# Approximate values from a learned model (not calculations)

compound  space group  functional  Vd
RaTm2CuO5  Pnma  ML-r2SCAN+U shifted to the HSE06 gap  29.4
C2F8NiLiO6P2  P-1  ML-r2SCAN+rVV10 shifted to the HSE06 gap  37.0